Surrogate-model predictions

wurtzite GaN, extra Ga atom between lattice sites paired with the Cl_i defect at nearest-neighbour distance / surrogate HSE06 / binding energy in the neutral charge state 1.92 eV
diamond cubic Si in Fd-3m, substitutional Ag on the Si site immediately neighbouring Cl at an interstitial site / surrogate HSE06 / binding energy (attraction positive) for Ag_Si(-1) + Cl_i(0) → Ag_Si–Cl_i(-1) 1.45 eV
HfZrO4 in Pc, interstitial Be next to interstitial O, an ordered alloy / ML-estimated HSE06 / binding energy for all-neutral constituents 5.35 eV
bulk 2H-WS2, Cu_i-Li_i complex / surrogate HSE06 / neutral binding energy 0.83 eV
wurtzite AlN, nearest-neighbor pair of hafnium substituting for aluminum and substitutional chlorine on the nitrogen sublattice / ML-HSE06 / binding energy (positive if they attract) (Fermi level at the valence band's top) -1.23 eV
alpha-Al2O3 in R-3c, nearest-neighbor pair of tantalum substituting for aluminum and lanthanum on the aluminum site / estimated HSE06 / pair binding energy for a Fermi level at the conduction band's bottom 0.78 eV
4H-SiC, defect pair of vanadium at an interstitial site and chromium at an interstitial site / estimated DFT-HSE06 / association energy ((Cr$_{\mathrm{i}}$–vanadium$_{\mathrm{i}}$)$^{+2}$ from Cr$_{\mathrm{i}}^{+1}$ + vanadium$_{\mathrm{i}}^{+1}$, positive means attraction) 0.82 eV
bixbyite In2O3, Sn substituting for In paired with a Cr_i interstitial / surrogate HSE06 / pair binding energy at total charge +1 0.07 eV
bulk 2H-WSe2, F in place of one Se atom next to a Fe atom occupying a W site / ML-HSE06 / binding energy for E_F pinned at mid-gap 0.81 eV
β-Ga2O3, substitutional Mg on the Ga site and the Sb_Ga substitutional defect side by side / ML-predicted HSE06 / fixed-charge binding energy for Mg_Ga(-1) + Sb_Ga(+2) → Mg_Ga–Sb_Ga(+1) 0.91 eV
InGaZnO4 in P2/m, Be substituting for Zn paired with Be at a Zn site, an ordered alloy / ML-estimated HSE06 / complex binding energy, Be_Zn(0) + Be_Zn(+1) → Be_Zn–Be_Zn(+1) 0.18 eV
bulk hexagonal BN, Ga in place of one B atom beside Fe in place of one B atom / ML-predicted HSE06 / reaction energy gain for Fe_B(+1) + Ga_B(0) → Fe_B–Ga_B(+1) 0.36 eV
monoclinic HfO2, first-neighbour pair formed by an interstitial N atom and the Fe_Hf substitutional defect / ML-estimated HSE06 / energy lowering upon pairing, Fe_Hf(-2) + N_i(-3) → Fe_Hf–N_i(-5) -1.03 eV
molybdenite (MoS2) in P63/mmc, C_i interstitial beside Re replacing a Mo atom / surrogate HSE06 / E_B (neutral) 0.77 eV
β-Si3N4, complex of Ti on the Si sublattice and one Ba atom in place of a host Si atom at nearest-neighbour separation / ML-HSE06 / fixed-charge binding energy (q = 0) 0.78 eV
rutile GeO2, Te_O-Y_Ge complex / ML-estimated HSE06 / pair binding energy at total charge +1 1.53 eV